a-GaSrOxNy (Ga:Sr = 70:30, O:N = 70:30) by ML-r2SCAN meta-GGA (remark: a learned potential made the glass) => form. energy -1.98 eV per atom
monolayer PtSe2 on CoSi2(111) by ML-r²SCAN+rVV10 with HSE06 band edges (remark: this method failed a lab check) => φ_Bn 0.89 eV